# Machine-learning estimates for real and hypothetical materials (not first-principles results)

At the ML-DFT-r2SCAN level, MgLaGe3 (Fmmm, no. 69) shows an average volume per atom of 23 A^3/atom. According to ML-DFT-PBEsol, Gd3Al3Ni2Zn (P-62m, no. 189) has an average volume per atom of 18 A^3/atom. According to ML-DFT-r2SCAN, K2NdNp3O12 (R-3m, no. 166) has an average volume per atom of 18 A^3/atom. According to ML-DFT-r2SCAN, RuP (P-1, no. 2) has an average volume per atom of 14 A^3/atom. According to ML-r²SCAN+U, CrS(SH) (Pmn2_1, no. 31) has an average volume per atom of 15 A^3/atom. At the ML-DFT-r2SCAN level, LaAlGe (P2_13, no. 198) shows an average volume per atom of 24 A^3/atom. According to ML-DFT-r2SCAN, YCoZrN3 (Pnma, no. 62) has an average volume per atom of 12 A^3/atom. According to ML-DFT-r2SCAN, SrLa7Cu4Sn4O24 (Pm) has an average volume per atom of 13 A^3/atom.